Provenance: each value below was estimated by a machine-learned model emulating the named method, and none was calculated or measured. Some random noise has been added.

We report the ML-estimated HSE06 hybrid DFT binding energy Eb for neutral defects (> 0 is attractive) for the C interstitial paired with the Pt interstitial (C_i–Pt_i) in zinc-blende SiGe (No. 216, compositionally ordered alloy) as about 1.42 eV.
Q: What is the ML-estimated r2SCAN meta-GGA best-site segregation energy for hafnium at an interstitial site at the junction of Ru (hcp) and Ge (001) (remark: an idealized interface)? A: -2.8 eV.
What does ML-estimated r2SCAN+rVV10 give for the relaxed work of separation of C-terminated WC (0001) covered first with 0.21 ML of titanium and then with Cr (110) (remark: this method has passed no lab check, and failed one on pairs that react)? 4.76 J/m².
In this work, the pair binding energy (neutral defects, > 0 is attractive) for a nearest-neighbor Cl(O)–Cl(i) pair in ZrSiO4 (I41/amd) at the ML-estimated HSE06 hybrid DFT level is about 4.20 eV.
We report the ML-estimated r2SCAN meta-GGA interfacial segregation energy for one zinc atom in place of a host Si atom placed at the Y2In (relaxed from COD 1539401)-on-Si (111) interface (remark: an idealized interface) as -2.4 eV.
